{"formula": "amorphous Si67Y19Sr14 oxide", "xc": "ML-r2SCAN+rVV10", "remark": "a learned potential made the glass", "formation energy [eV/atom]": -3.21}
{"formula": "MnW7O24", "sg": "P-1", "xc": "ML-DFT (r2SCAN)", "energy of formation [eV per atom]": -2.12}
{"formula": "rhombohedral Au2InBi", "sg": "R-3m", "xc": "ML-DFT (r2SCAN)", "shear modulus [GPa]": 17.6}
{"formula": "Mg2SiO4 (101) [Pnma] on CuGaS2 (101) [I-42d]", "xc": "ML-r2SCAN+rVV10 with HSE06 band edges", "valence offset (film less substrate) [eV]": -2.53}
{"formula": "tetragonal Rb2La4O4Te3", "sg": "I4/mmm", "xc": "ML-DFT (r2SCAN)", "shear modulus [GPa]": 22.4}
{"formula": "a-Ga0.5Si0.5O1.07N0.46–WSe2 monolayer interface", "xc": "ML-r2SCAN with hybrid band edges", "remark": "a learned potential made the glass; this method failed a lab check", "electron barrier [eV]": 0.39}
{"formula": "interface of KxAg1−xTaO3 (x = 0.5) with AgNbO3 on PbTiO3(001)", "xc": "an ML model of a dielectric-dependent hybrid + SOC", "remark": "this method failed a lab check", "electron barrier from the first layer into the second [eV]": -0.71}
{"formula": "SrS (100) [Fm-3m] on CsS (101) [Immm], fit 2", "xc": "ML-r2SCAN+rVV10 with HSE06 band edges", "valence offset (film less substrate) [eV]": -0.25}